Machine-learning estimates, not calculations

crystal & symmetry & case & functional & migration barrier [eV] \\
\hline
cubic BN & F4̄3m & Seᵢ migration, zinc-blende, neutral charge state & surrogate DFT (r2SCAN) & 2.42 \\
cubic Y₃Al₅O₁₂ & Ia3̄d & Wᵢ migration, garnet, 3+ charge state & ML-estimated DFT (r2SCAN) & 1.44 \\
cubic SiC & F4̄3m & Coᵢ migration, 3C, 2+ charge state & estimated DFT (r2SCAN) & 2.39 \\
hexagonal WS₂ & P6₃/mmc & Asᵢ migration, bulk 2H, 1+ charge state & ML-predicted hybrid DFT (HSE06) & 1.18 \\
cubic ZnS & F4̄3m & migration of the Cu_Zn–V_Zn pair, zinc-blende, 2- charge state & surrogate hybrid DFT (HSE06) & 1.47 \\
rhombohedral YOF & R3̄m & Tiᵢ migration, rhombohedral, 4+ charge state & ML-predicted DFT (r2SCAN) & 2.18 \\
cubic AlAs & F4̄3m & Wᵢ migration, zinc-blende, 1+ charge state & ML-hybrid DFT (HSE06) & 1.57 \\
Ga2O3 & C2/m & Ag migration by the interstitial mechanism, β-phase, charge +2 & surrogate DFT (r2SCAN) & 0.3 \\